Estimates, from a fitted model

Columns: ML-estimated bandgap [eV]; ML-estimated microhardness [gigapascals]
KSmS1.92Se0.08 3.46 1.96
Ta4.6Nb0.4S8 0.38 6.8
MgMn2O3 [Pnma] 4.08 6.1
P0.31H3OC2.69 3.66 1.72
NiSbP 0.48 7.3
Li4N0.92Se0.08Cl 2.97 2.96
InOs2S9SmSr2 1.02 3.47
Ag2Mg3S4 2.86 1.49
MgP3.98Ge0.02 1.30 5.1
Cl4CuHg3S2 1.95 0.71
Ba0.06Sr0.94Au2S2 2.41 1.29
Cs3Bi0.5Sb1.5Br9 2.42 0.57
O9Sr3Ta2Zn 4.47 9.5
FeHMo2O8 2.26 4.81
Ga3O2Se 2.59 4.17
Cu1.9Bi0.1O [Pn-3m] 2.22 2.13
ClHg3PS4 2.64 0.98
Al0.65Ga0.35As0.56Sb0.44 [F-43m] 1.47 4.97
SrCr0.9Fe0.1I2O7 [P-1] 2.43 3.59
Al6O13S4TiY4 2.73 9.3
Cl4Hg3PdS2 2.15 0.62
Ho0.97Nd0.03Br3 4.90 0.74
Fe2Si0.2Ge0.8O4 2.63 7.1
InO9SbY4 3.83 7.8